{"formula": "Mg2Ni2As2O9", "sg": "P-3c1, #165", "xc": "ML-r2SCAN+U", "hole eff. mass [m0]": 7}
{"formula": "amorphous strontium silicon oxynitride (Si/(Sr+Si) = 0.45, N/(N+O) = 0.11)", "xc": "an ML model of a learned potential", "density ρ [g/cm³]": 3.8}